Machine-learning estimates, not calculations

Compound  Space group  Case  Theory  Remark  Result
tetragonal SrTiO3  I4/mcm  B on Ti's site next to W on Sr's site  estimated hybrid DFT (HSE06)  shallow levels aren't counted  (+3/+2) defect level above the top of the valence band 1.96 eV
silicon (Si)  -  C–P complex (C_Si–P_Si)  estimated hybrid DFT (HSE06)  -  binding energy ((C_Si–P_Si) (q = +1) formed from C_Si (q = 0) + P_Si (q = +1), positive means attraction) -0.57 eV
4H-silicon carbide  -  Ru interstitial migration, triply positive  ML-DFT (r2SCAN)  -  migration barrier 2.92 eV
monoclinic hafnia  -  Be–Sr complex (Be_Hf–Sr_Hf)  ML-predicted hybrid DFT (HSE06)  -  binding energy ((Be_Hf–Sr_Hf) (q = -2) formed from Be_Hf (q = 0) + Sr_Hf (q = -2), positive means attraction) 1.88 eV
alpha-Al2O3  R-3c  Ga on Al's site next to Sn on Al's site  ML-hybrid DFT (HSE06)  -  binding energy ((Ga_Al–Sn_Al) (q = -3) formed from Ga_Al (q = -2) + Sn_Al (q = -1), positive means attraction) -0.22 eV
zinc-blende ZnS  F-43m  C on S's site next to Si on Zn's site  ML-predicted hybrid DFT (HSE06)  shallow levels aren't counted  (+2/+1) defect level above the top of the valence band 0.09 eV
beta-silicon nitride  -  Nb–P complex (Nb_Si–P_N)  estimated hybrid DFT (HSE06)  -  binding energy ((Nb_Si–P_N) (q = +1) formed from Nb_Si (q = +1) + P_N (q = 0), positive means attraction) 0.36 eV
cubic diamond (carbon)  -  C–Co complex (C_i–Co_i)  surrogate hybrid DFT (HSE06)  -  binding energy (neutral defects, positive means attraction) 3.86 eV
HZO (HfZrO4)  Pc, monoclinic  Fe–La complex (Fe_Hf–La_Hf), an ordered alloy  surrogate hybrid DFT (HSE06)  shallow levels aren't counted  (+1/0) defect level above the top of the valence band 0.75 eV
gallium(III) nitride (GaN)  -  Fe–Co complex (Fe_Ga–Co_i)  surrogate hybrid DFT (HSE06)  -  binding energy ((Fe_Ga–Co_i) (q = +1) formed from Fe_Ga (q = 0) + Co_i (q = +1), positive means attraction) 0.48 eV
A-type lanthana  -  N–S complex (N_O–S_O)  surrogate hybrid DFT (HSE06)  -  binding energy (EF at the CBM, positive means attraction) 0.08 eV
2H-tungsten diselenide  -  Mo–C complex (Mo_W–C_i)  ML-hybrid DFT (HSE06)  shallow levels aren't counted  (0/-1) defect level above the top of the valence band 1.42 eV
germanium (Ge)  -  Zn–H complex (Zn_Ge–H_i)  ML-hybrid DFT (HSE06)  -  binding energy ((Zn_Ge–H_i) (q = -1) formed from Zn_Ge (q = -2) + H_i (q = +1), positive means attraction) 1.1 eV
ZrSiO4  I41/amd  Ti on Zr's site next to interstitial Fe  estimated hybrid DFT (HSE06)  -  binding energy (neutral defects, positive means attraction) 1.47 eV
molybdenite (molybdenum disulphide)  P6_3/mmc, hexagonal  Cl–Na complex (Cl_S–Na_i)  estimated hybrid DFT (HSE06)  -  binding energy ((Cl_S–Na_i) (q = 0) formed from Cl_S (q = 0) + Na_i (q = +1) + e⁻, positive means attraction) 0.08 eV
wurtzite ZnO  P63mc  Cu on Zn's site next to Ga on O's site  estimated hybrid DFT (HSE06)  shallow levels aren't counted  (+2/+1) defect level above the top of the valence band 1.05 eV